Estimates from a network trained on simulations for materials that may not exist (not calculations):

We ran ML-r²SCAN+rVV10 on the PtCoO2(01-12)/orthorhombic perovskite BaTiO3(100) interface and found that its interface dipole Δ is 0.38 eV.

When the BaSnO3(100)/BiInO3(110) interface, lattice match 2 is calculated with ML-r²SCAN+rVV10, the interface dipole Δ is -0.07 eV.

We ran ML-r²SCAN+rVV10 on the Lu(0001)/PtS2(0001) interface and found that its interface dipole Δ is -2.03 eV.

When the KF(100)/InN(0001)A interface is calculated with ML-r²SCAN+rVV10, the interface dipole Δ is -2.15 eV.

We ran ML-r²SCAN+rVV10 on the ScNbO4(110)/P(010) interface and found that its interface dipole Δ is -0.01 eV.

We ran ML-r²SCAN+rVV10 on the Ta4AlC3(0001)/RbIO3(11-20) interface and found that its interface dipole Δ is 0.19 eV.

We ran ML-r²SCAN+rVV10 on the CuAlS2(101)/Sb2Se3(100) interface and found that its interface dipole Δ is 0.87 eV.

When P63/mmc Nb2GaC(0001) on Aea2 Si2CN4(100) is calculated with ML-r²SCAN+rVV10, the interface dipole Δ is 0.18 eV.

When R-3m As(0001) on Ia-3 Dy2O3(110) is calculated with ML-r²SCAN+rVV10, the interface dipole Δ is 1.38 eV.

When the CaNb2O4(100)/Pb2ZrTiO6(110) [perovskite (100)] interface is calculated with ML-r²SCAN+rVV10, the interface dipole Δ is 0.80 eV.

When Fm-3m Al(110) on P41212 SiO2(001) is calculated with ML-r²SCAN+rVV10, the interface dipole Δ is -2.42 eV.

When the NbSe2(0001)/Ga2S3(010) interface is calculated with ML-r²SCAN+rVV10, the interface dipole Δ is 0.09 eV.

When P4/mmm TiAl(001) on I-4 ZnAl2Se4(100) is calculated with ML-r²SCAN+rVV10, the interface dipole Δ is -1.01 eV.

We ran ML-r²SCAN+rVV10 on the LiC(101)/hexagonal Si3N4(0001) interface and found that its interface dipole Δ is -2.43 eV.

We ran ML-r²SCAN+rVV10 on the GaP(110)/InGaZnO4(11-20) interface and found that its interface dipole Δ is 0.81 eV.

We ran ML-r²SCAN+rVV10 on Cmcm InBr(010) on P43212 Cu2S(101) and found that its interface dipole Δ is -0.93 eV.

We ran ML-r²SCAN+rVV10 on Pmmn Cu3Ge(100) on P63/mmc WSe2(0001) and found that its interface dipole Δ is 0.45 eV.

When the CaS(100)/Te2O5(001) interface is calculated with ML-r²SCAN+rVV10, the interface dipole Δ is -0.99 eV.

We ran ML-r²SCAN+rVV10 on the TmIn3(111)/InPO4(011) interface and found that its interface dipole Δ is -1.65 eV.

We ran ML-r²SCAN+rVV10 on the Ti3Ge(110)/hexagonal GaN(10-10) interface and found that its interface dipole Δ is -0.50 eV.

We ran ML-r²SCAN+rVV10 on the FeRh(110)/BaSnO3(110) interface and found that its interface dipole Δ is 0.23 eV.

We ran ML-r²SCAN+rVV10 on the NaCl(110)/BiPO4(0001) interface and found that its interface dipole Δ is -0.73 eV.

When the hexagonal MoTe2(0001)/Na2Te(111) interface is calculated with ML-r²SCAN+rVV10, the interface dipole Δ is 0.38 eV.

When the Pd(100)/GaGeTe(0001) interface is calculated with ML-r²SCAN+rVV10, the interface dipole Δ is 0.81 eV.